Machine-learning estimates, not calculations

formula  method  remark  W_sep [J m-2]
cubic zirconia(111) on an OsAl2(001) substrate  estimated r2SCAN+rVV10  -  1.87
F-43m HoAuSn(110) on P-31m CdAs2O6(10-10)  estimated r2SCAN+rVV10  -  3.01
rhenium(0001) on an iron monoboride (110) substrate  estimated r2SCAN+rVV10  -  4.64
ZrRh3(100) on a NbRu(111) substrate  estimated r2SCAN+rVV10  -  4.98
P4/mmm TaRu(101) on Cmcm BaPd(111)  estimated r2SCAN+rVV10  -  2.32
PtSn2(110) on an AlInP2(112) [zincblende (110)] substrate  estimated r2SCAN+rVV10  this method failed a lab check: work of separation  0.93
P63/mmc V2GaC(0001) on P-6m2 MoC(10-11)  estimated r2SCAN+rVV10  -  4.89
Mo3Ge(111) on a RbSmO2(0001) substrate  estimated r2SCAN+rVV10  this method failed a lab check: work of separation  0.57
HoMg(110) on a molybdenum(110) substrate  estimated r2SCAN+rVV10  -  3.12
Ti3AlC(111) on a Ta2AlC(0001) substrate  estimated r2SCAN+rVV10  -  5.97
Fd-3m MgCu2(100) on Fm-3m NdN(100)  estimated r2SCAN+rVV10  this method failed a lab check: work of separation  1.69
cesium tellurium bromide (100) on a NaTlO2(10-14) substrate  estimated r2SCAN+rVV10  -  0.2
YCu5(10-10) on a nickel disilicide (111) substrate  estimated r2SCAN+rVV10  -  2.72
Cmcm InPO4(011) on Fm-3m SrTe(100)  estimated r2SCAN+rVV10  -  0.78
CoPt(001) on a CuAl(001) substrate  estimated r2SCAN+rVV10  -  3.87
I4/mmm Ba2ZrS4(001) on P-1 HfZrO4(001) [baddeleyite (001)]  estimated r2SCAN+rVV10  -  1.09
bismuth oxychloride (001) on an AlGaAs2(100) [zincblende (110)] substrate  estimated r2SCAN+rVV10  -  0.36
iridium oxide (110) on a HfRu(100) substrate  estimated r2SCAN+rVV10  -  6.31
titanium nitride (001) on top of sodium oxide (110) (antifluorite type)  estimated r2SCAN+rVV10  this method failed a lab check: a work of adhesion's change between two substrates  1.14
thulium(0001) on a lithium(100) substrate  estimated r2SCAN+rVV10  -  1.44
ZnO2H2(001) on a lithium zinc nitride (110) substrate  estimated r2SCAN+rVV10  -  1.73
SnSb2Te4(0001) on a samarium oxysulfide (01-11) substrate  estimated r2SCAN+rVV10  -  0.28
gold(111) on top of Zr-terminated strontium zirconate (010) (orthorhombic perovskite type)  estimated r2SCAN+rVV10  this method failed a lab check: a work of adhesion's change between two substrates  0.96
LaCu2(0001) on a bismuth trifluoride (010) substrate  estimated r2SCAN+rVV10  this method failed a lab check: work of separation  3.49
trivanadium silicide (111) on an indium(001) substrate  estimated r2SCAN+rVV10  -  2.67
Zr5Te6(11-20) on a thorium(100) substrate  estimated r2SCAN+rVV10  -  1.99
silicon(111) on a rubidium selenide (111) substrate  estimated r2SCAN+rVV10  -  0.48
I4/mmm Pa(110) on Cmcm TiSi2(001)  estimated r2SCAN+rVV10  -  3.45
potassium trisulfide (110) on a LiC(101) substrate  estimated r2SCAN+rVV10  -  0.3
tantalum monoboride (001) on a thorium monoselenide (100) substrate  estimated r2SCAN+rVV10  -  2.83
ScNi2(110) on a strontium yttrium oxide (001) substrate  estimated r2SCAN+rVV10  this method failed a lab check: work of separation  1.83
ScNi2(110) on a silver metagermanate (001) substrate  estimated r2SCAN+rVV10  this method failed a lab check: work of separation  3.91